Neural-network predictions.

[ML-r²SCAN+rVV10] TiV2 (Pmmm), (011) surface: electron work function = 3.8 eV
[ML-r²SCAN] BaCuIn2 (Cmcm), (010) surface: electron work function = 2.1 eV
[ML-r²SCAN] NdW2P2 (I4/mmm), (103) surface: electron work function = 4.0 eV
[ML-r²SCAN] Ti5TaNb6 (Cmmm, orthorhombic), (010) surface: electron work function = 4.5 eV
[ML-r²SCAN] Hf19Pb5 (P2/m, monoclinic), (111) surface: electron work function = 3.7 eV
[ML-r²SCAN] La7Y8Mg4Sc (Cmcm, orthorhombic), (001) surface: electron work function = 3.2 eV
[ML-r²SCAN] Ca3Pd4Hf4 (Immm), (114) surface: electron work function = 3.3 eV
[ML-r²SCAN] Ir3PbSn2 (P-62m, hexagonal), (30-31) surface: electron work function = 4.6 eV
[ML-r²SCAN] ScTaB4 (Immm), (011) surface: electron work function = 3.8 eV
[ML-r²SCAN] Ta14Mo2W7C15 (Pm), (111) surface: electron work function = 4.0 eV
[ML-r²SCAN] Co3Pt (Pmma, orthorhombic), (102) surface: electron work function = 4.8 eV
[ML-r²SCAN] La5Mg3 (P4/ncc), (211) surface: electron work function = 3.0 eV